Within ML-HSE06 on a learned potential's paths, O vacancy (V_O) diffusion in Sr₂Cu₃O₅ [Cmmm, no. 65] (ion charge: -2, path: the easiest) is found to have a migration barrier of 1.03 eV.

Sb₂PdP [P2₁/m, no. 11] was studied in ML-r²SCAN+rVV10, where its plasma frequency equals 4.60 eV.

InSnMoO₆ [P4₂nm, no. 102] was studied in ML-r²SCAN+U, where its hole mass equals 5.6 m_e.

Zr₃Cu₂Sn₄HgTe₃S₁₃ [Cm, no. 8] was studied in ML-r²SCAN+rVV10, where its electron effective mass equals 0.40 m_e.

Within ML-r2SCAN, MgRuCu6 [C2/m] is found to have a plasma frequency of 3.75 eV.

Within an ML model of a dielectric-dependent hybrid+SOC, the lead metastannate–sodium tantalate heterointerface on a (001) PbHfO₃ substrate (remark: this method failed a lab check) is found to have an electron barrier from the first layer into the second of 0.28 eV.

Within ML-HSE06, a Cs₅OBrCl₂(013) slab [Immm, no. 71] (from the bulk band edges) is found to have an ionization potential of 2.73 eV.

a TiB(112) slab [I4₁/amd, no. 141] was studied in ML-PBEsol, where its surface energy equals 3.12 J/m2.

HfPt3 on GaAs(110) was studied in ML-r²SCAN with HSE06 band edges (remark: this method failed a lab check), where its electron barrier equals 0.59 eV.

Within ML-DD-r²SCANH with spin-orbit coupling, Sn₃Pb₆Te₂La₇ [P3̄1m, no. 162] is found to have an estimated band gap of 0.24 eV.

ScIn₂Ag₃Te₃Se₃ [C222₁, no. 20] was studied in ML-HSE06, where its electronic permittivity equals 7.22.

Within ML-r2SCAN, the Rh–Y antisite pair in Y₃ScRh₈ [R3m, no. 160] (charge: 0) is found to have an energy to exchange two nearby atoms of 2.59 eV.

orthorhombic zirconia (110) contacted by orthorhombic YGe (010) was studied in ML-r²SCAN+rVV10 with HSE06 band edges (remark: this method failed a lab check), where its electron barrier equals 1.05 eV.

crystalline Ta₃HfN₄/zirconia, interfacial oxygen 7 nm⁻² was studied in ML-r2SCAN (remark: a learned potential made the glass; this method failed a lab check), where its effective work function equals 4.51 eV.

Within ML-r2SCAN, crystalline Au₃Ta/alumina (remark: a learned potential made the glass; this method failed a lab check) is found to have an effective work function of 4.64 eV.

ScRh₄Zn₂ [I4/mmm, no. 139] was studied in ML-PBEsol, where its bulk modulus equals 188 GPa.

Within ML-r²SCAN+rVV10, thallium (0001) deposited on tin dioxide (101) (remark: this method failed a lab check) is found to have a work of separation of 1.12 J/m².

the strontium zirconate–Ba₀.₅Ca₀.₅Hf₀.₂₅Sn₀.₇₅O₃ heterointerface on a (001) SrTiO₃ substrate was studied in an ML model of a dielectric-dependent hybrid+SOC (remark: this method failed a lab check), where its hole barrier from the first layer into the second equals 0.31 eV.

Within ML-r2SCAN, a MoNi₄ contact to 3C-SiC (001) is found to have an interface energy of 1.21 J/m².

Within ML-HSE06, Sc on La's site in La7Mg2MnH6N12 [P21] (remark: further charges may be stable) is found to have a transition level above valence band (0/-1) of 1.81 eV.

Within ML-r²SCAN+U+rVV10, the (110) surface of SeH4CoSbO4·H2O [Pmn21] is found to have a surface energy of 0.32 J/m2.

a holmium contact to AlGaSb₂ (001) was studied in ML-r2SCAN, where its interface energy equals -2.24 J/m².

Within ML-r²SCAN+rVV10 with HSE06 band edges, N on Te's site in Sb2OTe2 [P-1] (remark: further charges may be stable) is found to have a transition level above valence band (0/-1) of 0.00 eV.

Within ML-r2SCAN, an isolated Co solute atom in ω-Hf is found to have a heat of solution from its element of 0.99 eV.

glassy In₀.₃₇Si₀.₃₄Mg₀.₂₉O₁.₅₂₅ was studied in ML-r²SCAN+rVV10 (remark: a learned potential made the glass), where its density equals 4.39 g/cm³.

Within ML-r2SCAN, the (101) surface of BaAl2O4 [Pnma] (from the bulk band edges) is found to have an ionization potential of 5.53 eV.

Within ML-r2SCAN, Rh3Bi on amorphous SiO2 (remark: a learned potential made the glass; this method failed a lab check) is found to have an effective work function of 4.22 eV.

Within ML-r²SCAN+rVV10, a CuTlAs(110) slab [P4/nmm, no. 129] is found to have a work function of 4.22 eV.

amorphous Te17Si12S71 was studied in ML-HSE06 (remark: a learned potential made the glass), where its estimated gap without tail states equals 2.34 eV.

a film of orthorhombic germanium selenide (100) on tungsten (100) (Pm3̄n) was studied in ML-r²SCAN+rVV10 (remark: this method failed a lab check), where its work of separation equals 2.77 J/m².

glassy Ag₂₅Ge₃₆P₁₉Te₂₀ was studied in ML-r²SCAN with HSE06's shift (remark: a learned potential made the glass; this method failed a lab check), where its estimated Tauc gap equals 0.30 eV.

the AlP₀.₁₂₅As₀.₈₇₅–Ga₀.₀₆₂₅Al₀.₉₃₇₅As heterointerface on a (110) Ge substrate was studied in ML-HSE06+SOC (remark: this method failed a lab check), where its hole barrier from the first layer into the second equals -0.09 eV.